Surrogate-model predictions

wurtzite BeO, Hf on the Be sublattice directly beside the N interstitial / ML-estimated HSE06 (remark: shallow levels aren't counted) / ε(+4/+3) above the valence band maximum 0.25 eV
hexagonal La2O3 (P-3m1), nearest-neighbour configuration of a single Zn atom replacing La and an extra Fe atom between lattice sites / ML-estimated HSE06 (remark: shallow levels aren't counted) / location of ε(-1/-3) above the valence band edge 4.76 eV
diamond, As on C's site next to In on C's site / ML-HSE06 (remark: shallow levels aren't counted) / E(+2/+1) − E_VBM 0.51 eV
polar orthorhombic HfO2, As_Hf-F_O pair / estimated HSE06 (remark: shallow levels aren't counted) / energy of the -2/-4 transition above the valence band top 5.39 eV
cubic GaAs, Al_Ga substitution next to C substituting for Ga / estimated HSE06 (remark: shallow levels aren't counted) / +1/-1 charge-state transition energy above the VBM 1.24 eV
HfZrO4 (Pc), single Hf vacancy in the first coordination shell of Al on the Hf sublattice, an ordered alloy / surrogate HSE06 (remark: shallow levels aren't counted) / transition level above valence band (-1/-3) 1.88 eV
diamond cubic Si (Fd-3m), interstitial Co next to interstitial vanadium (V, which isn't a vacancy) / ML-predicted HSE06 (remark: shallow levels aren't counted) / transition level above valence band (+2/+1) 0.45 eV
zircon, ZrSiO4, complex of chlorine substituting for oxygen and yttrium at a silicon site / ML-predicted HSE06 (remark: shallow levels aren't counted) / ε(+2/+1) referenced to the valence band edge 0.47 eV
4H-SiC, Ba on C's site next to interstitial O / ML-estimated HSE06 (remark: shallow levels aren't counted) / transition level above valence band (0/-1) 2.28 eV
wurtzite GaN, complex of Sn substituting for Ga and a N interstitial / surrogate HSE06 (remark: shallow levels aren't counted) / transition level above valence band (+2/+1) 1.15 eV
rutile TiO2 (P42/mnm), Ge at a Ti site paired with a V_Ti vacancy / ML-estimated HSE06 (remark: shallow levels aren't counted) / thermodynamic 0/-4 level above the valence band 1.09 eV
rhombohedral LaAlO3, complex of a single Ti atom replacing La and one O atom in an interstitial position at nearest-neighbour separation / ML-predicted HSE06 (remark: shallow levels aren't counted) / thermodynamic +3/+2 level above the valence band 0.44 eV
monoclinic ZrO2 (P21/c), Li at a Zr site paired with S in place of one O atom / surrogate HSE06 (remark: shallow levels aren't counted) / thermodynamic +3/+1 level above the valence band 1.82 eV
fluorite CeO2, interstitial Cr next to interstitial H / surrogate HSE06 (remark: shallow levels aren't counted) / location of ε(0/-1) above the valence band edge 3.51 eV
rutile SnO2, Ti_Sn-V_Sn complex / ML-predicted HSE06 (remark: shallow levels aren't counted) / transition level above valence band (0/-1) 1.81 eV
zinc-blende ZnS, Al_Zn-Li_i complex / ML-predicted HSE06 (remark: shallow levels aren't counted) / +2/0 level, VBM-referenced 2.62 eV
α-Al2O3, S_O substitutional defect and the Cr interstitial side by side / ML-predicted HSE06 (remark: shallow levels aren't counted) / position of the +5/+4 level above the VBM 0.59 eV
InGaZnO4 (P2/m), Mg_Zn-Mn_Zn pair, an ordered alloy / ML-estimated HSE06 (remark: shallow levels aren't counted) / location of ε(+3/+2) above the valence band edge 0.02 eV
w-AlN, Zn_Al substitution paired with a Cl_i interstitial / ML-predicted HSE06 (remark: shallow levels aren't counted) / transition level for 0/-1 relative to the VBM 3.81 eV
bixbyite Y2O3, As on the Y site paired with the O vacancy / ML-HSE06 (remark: shallow levels aren't counted) / thermodynamic charge transition level (+4/+2) from the valence band 2.01 eV
GaSb-I, complex of a H atom at an interstitial site and a Na interstitial / surrogate HSE06 (remark: shallow levels aren't counted) / transition level for +2/0 relative to the VBM 0.1 eV
zinc-blende InP, Si on the In sublattice immediately neighbouring Ni at a site normally held by In / ML-predicted HSE06 (remark: shallow levels aren't counted) / +1/0 level, VBM-referenced 0.07 eV
MgO (Fm-3m), Be on Mg's site next to N on O's site / surrogate HSE06 (remark: shallow levels aren't counted) / transition level above valence band (+4/+3) 0.04 eV
β-N₄Si₃, complex of a substitutional Hf impurity at the Si site and a vanadium interstitial defect / ML-predicted HSE06 (remark: shallow levels aren't counted) / double acceptor level (1-/2-) above Ev 5.23 eV